Neural-network predictions for real and hypothetical materials:

When the (11-1) surface of BaZn2 (C2/c) is calculated with ML-r2SCAN, the WF is 2.22 eV. We ran ML-r2SCAN+rVV10 on amorphous Sb32As27Si11Se30 (remark: a learned potential made the glass) and found that its per-atom formation energy is -0.06 eV per atom. We ran ML-r2SCAN+rVV10 on amorphous Ge27Ga36Te23Se14 (remark: a learned potential made the glass) and found that its volumetric mass density is 5.25 g/cm³. When a crystalline Zr3WC4 electrode on a-Al2O3 is calculated with ML-r2SCAN (remark: a learned potential made the glass; this method failed a lab check), the effective work function is 3.83 eV. We ran ML-r2SCAN+rVV10 with HSE06 band edges on MgB2 (10-10) on a MgF2 (100) substrate (remark: this method failed a lab check) and found that its n-type SBH is 2.48 eV. We ran ML-r2SCAN+rVV10 with HSE06 band edges on substitutional At on the O site (At_O) in Hg2GeO4 (No. 70) (remark: further charges may be stable) and found that its (+/0) charge transition level above the VBM is 2.17 eV. We ran ML-r2SCAN+rVV10 on a-ZrHfAlOxNy (Zr:Hf:Al = 71:19:10, O:N = 77:23) (remark: a learned potential made the glass) and found that its volumetric mass density is 6.22 g/cm³. We ran ML-r2SCAN on a dilute Ba dopant in palladium (No. 225) and found that its enthalpy of dissolution of the solute from its elemental form is 0.56 eV. When SrLaMgTlO6 (No. 7) is calculated with ML-HSE06, the estimated energy band gap is 2.78 eV. We ran ML-r2SCAN on crystalline CdOsN2 on amorphous HfO2 (remark: a learned potential made the glass; this method failed a lab check) and found that its effective work function is 4.23 eV. We ran ML-r2SCAN+rVV10 with HSE06 band edges on Pnma NaMgF3(001) on R-3m RbLaO2(10-14) and found that its VBO (NaMgF3 relative to RbLaO2) is -4.34 eV. We ran ML-r2SCAN with hybrid band edges on GaN with an a-B0.7Si0.3ON0.43 overlayer (remark: a learned potential made the glass; this method failed a lab check) and found that its conduction band offset (barrier for electrons) is 4.13 eV. We ran an ML model of a dielectric-dependent hybrid + SOC on the interface of β-In0.5Al1.5O3 with β-Ga0.5Al1.5O3 on β-Ga2O3(−201) (remark: this method failed a lab check) and found that its VBO (β-Al1.5In0.5O3 relative to β-Al1.5Ga0.5O3) is 0.32 eV. When a crystalline NbYC2 electrode on a-Al2O3, interfacial oxygen 7 nm⁻² is calculated with ML-r2SCAN (remark: a learned potential made the glass), the work per unit area to separate the interface without relaxation is 1.99 J m-2. When YGa2BO6 (No. 15) is calculated with ML-r2SCAN, the electronic dielectric constant is 3.46. When a Sr vacancy (V_Sr) in CsSrInS3 (No. 63) (in the growth limit that most favours this defect) is calculated with ML-r2SCAN with HSE06 band edges (remark: further charges may be stable), the formation energy (E_F = E_g/2) is 1.61 eV. When Gd5Mo2O12(20-1) (No. 12) is calculated with ML-r2SCAN, the ionization potential (IP) is 4.18 eV. We ran ML-r2SCAN+rVV10 on Rh (111) deposited on NiSi2 (111) (remark: this method failed a lab check) and found that its work of separation is 4.22 J m-2. When ordered Ta0.5Nb0.5PtGa (No. 6) is calculated with ML-r2SCAN (remark: without LO-TO splitting), the maximum zone-center phonon frequency (no LO-TO splitting) is 239 cm^-1. We ran ML-r2SCAN on ordered Sr0.6Ca0.4O2 (No. 63) (at a temperature of 300 K) and found that its lattice thermal conductivity without isotope scattering is 2.71 W/mK. We ran ML-r2SCAN on a learned potential's paths on O migration by the vacancy mechanism in Bi2CuIrO8 (Cmmm) (path: the easiest) and found that its diffusion barrier is 0.98 eV. When a crystalline Hf3W electrode on a-Al2O3 is calculated with ML-r2SCAN (remark: a learned potential made the glass), the work per unit area to separate the interface without relaxation is 4.05 J m-2. We ran ML-r2SCAN on CuSc3O5 (No. 187) and found that its E_form is -3.21 eV per atom. We ran ML-RPBE on Si3Te4(10-10) (No. 176) and found that its ΔE_OH* (RPBE) is -0.77 eV. When ordered ZrS2I0.4Br0.6Cl (No. 2) is calculated with ML-r2SCAN+rVV10, the estimated energy band gap is 1.70 eV. When the interface of SrTiO3 with NaSb0.75Ta0.25O3 on KNbO3(001) is calculated with an ML model of a dielectric-dependent hybrid + SOC (remark: this method failed a lab check), the CBO (NaTa0.25Sb0.75O3 relative to SrTiO3) is -0.53 eV. When amorphous Si64Ta15Mg14Ti7 oxide is calculated with an ML model of a learned potential, the volumetric mass density is 3.16 g/cm³. We ran ML-r2SCAN on Sr3Y3Sn4 (Amm2) and found that its E_form is -0.73 eV per atom. When a crystalline W3TiC4 electrode on a-Al2O3 is calculated with ML-r2SCAN (remark: a learned potential made the glass), the work per unit area to separate the interface without relaxation is 1.07 J m-2. When MoP2W2O14 (P222) is calculated with ML-r2SCAN+U and HSE06, the ε(0) is 12.1. When Mg2HgSiP2S2 (No. 42) is calculated with ML-r2SCAN, the effective mass of holes is 0.71 m₀. When CrSF (No. 131) is calculated with ML-r2SCAN, the compression modulus is 106 GPa.